Rough figures, taken from calculations and perturbed at random.

For GdSi/Ge(110) (remark: 4f levels left out), the electron barrier height at the approximate r2SCAN with HSE06 band edges level of theory is about 0.71 eV.
Question: For Ta on Hf's site next to interstitial H in monoclinic HfO2 (P21/c), what is the binding energy (positive = bound) for n-type limit, EF = Ec in approximate HSE06? Answer: -0.07 eV.
The predicted binding energy (positive = bound) for (Ta_{Hf}-O_{i})^{1-} formed from Ta_{Hf}^{1+} + O_{i}^{2-} for the (Ta_{Hf} + O_{i}) complex in ordered Hf0.5Zr0.5O2 (Pc, ordered alloy phase), using approximate HSE06, is 0.72 eV.
In this work, the (2−/1−) level relative to the valence band maximum for the (Zr_{Sc} + V_{O}) complex in cubic Sc2O3 (Ia-3) at the approximate PBE0 level is about 6.1 eV.
